Surrogate-model predictions

Q: What does surrogate r2SCAN+rVV10 give for nickel monoaluminide (110) on top of neodymium (0001)?
A: The work of interfacial separation is 2.69 J/m2.

Q: What does surrogate r2SCAN+rVV10 give for P63/mmc Ho(10-11) on P-3m1 CaMg2N2(0001) (remark: this method failed a lab check: work of separation)?
A: The work of interfacial separation is 1.53 J/m2.

Task: estimate the surrogate r2SCAN+rVV10 result for nickel monoboride (111) on top of LiC (101) (remark: this method failed a lab check: work of separation).
Answer: work of interfacial separation 0.76 J/m2

Task: estimate the surrogate r2SCAN+rVV10 result for ScRh3 (100) on top of LaRh2 (111).
Answer: work of interfacial separation 3.39 J/m2

Task: estimate the surrogate r2SCAN+rVV10 result for tantalum nitride (10-10) (P-62m) on top of chromium dioxide (101).
Answer: work of interfacial separation 3.63 J/m2

Q: What does surrogate r2SCAN+rVV10 give for Cu3AsS4 (010) on top of gallium antimonide (110)?
A: The work of interfacial separation is 0.75 J/m2.

Task: estimate the surrogate r2SCAN+rVV10 result for Lu2WO6 (101) on top of gallium phosphide (110).
Answer: work of interfacial separation 0.93 J/m2

Q: What does surrogate r2SCAN+rVV10 give for YPt2 (110) on top of BaPd (010)?
A: The work of interfacial separation is 2 J/m2.

Q: What does surrogate r2SCAN+rVV10 give for magnesium diboride (10-10) on top of nickel arsenide (10-10)?
A: The work of interfacial separation is 1.8 J/m2.

Q: What does surrogate r2SCAN+rVV10 give for titanium monosilicide (001) on top of iron platinum (001)?
A: The work of interfacial separation is 4.2 J/m2.

Task: estimate the surrogate r2SCAN+rVV10 result for trivanadium silicide (110) on top of ruthenium monosilicide (110) (remark: this method failed a lab check: work of separation).
Answer: work of interfacial separation 5.47 J/m2

Task: estimate the surrogate r2SCAN+rVV10 result for HoMg (100) on top of Sr3SnO (110).
Answer: work of interfacial separation 1 J/m2